Estimates for ideal, clean interfaces

Task: estimate the ML-predicted r2SCAN+rVV10 result for fcc Cu(100) deposited on marcasite-type NiSb2(010).
Answer: ideal work of separation (W_sep) 1.93 J m-2